A fitted model's guesses for known or invented materials:

titanium ditelluride/1L WSSe (S side down) was studied in ML-r2SCAN+rVV10 with HSE06 band edges (remark: this method failed a lab check), where its ΦBn equals 0.96 eV. Within ML-r2SCAN+rVV10 with HSE06 band edges, nickel disilicide (110)/1L WSSe (S side down) (remark: this method failed a lab check) is found to have a ΦBn of 0.87 eV. Within ML-r2SCAN+rVV10 with HSE06 band edges, nickel (111)/1L hafnium diselenide (remark: this method failed a lab check) is found to have a ΦBn of 0.23 eV. zirconium silicon selenide/1L phosphorene was studied in ML-r2SCAN+rVV10 with HSE06 band edges (remark: this method failed a lab check), where its ΦBn equals 0.95 eV. monolayer ZrNCl on Os(0001) was studied in ML-r2SCAN+rVV10 with HSE06 band edges (remark: this method failed a lab check), where its ΦBn equals 0.36 eV. monolayer MoSe2 on TiSe2 was studied in ML-r2SCAN+rVV10 with HSE06 band edges (remark: this method failed a lab check), where its ΦBn equals 1.54 eV. titanium ditelluride/1L platinum disulfide was studied in ML-r2SCAN+rVV10 with HSE06 band edges (remark: this method failed a lab check), where its ΦBn equals 0.79 eV. Within ML-r2SCAN+rVV10 with HSE06 band edges, tungsten disilicide (110)/1L zirconium trisulfide (remark: this method failed a lab check) is found to have a ΦBn of 0.10 eV. Within ML-r2SCAN+rVV10 with HSE06 band edges, nickel (111)/1L palladium disulfide (remark: this method failed a lab check) is found to have a ΦBn of 0.78 eV. molybdenum disilicide (110)/1L molybdenum ditelluride was studied in ML-r2SCAN+rVV10 with HSE06 band edges (remark: this method failed a lab check), where its ΦBn equals 0.51 eV. AuIn₂ (111)/1L zirconium diselenide was studied in ML-r2SCAN+rVV10 with HSE06 band edges (remark: this method failed a lab check), where its ΦBn equals 0.24 eV. dicalcium nitride/1L indium monoselenide was studied in ML-r2SCAN+rVV10 with HSE06 band edges (remark: this method failed a lab check), where its ΦBn equals 0.37 eV.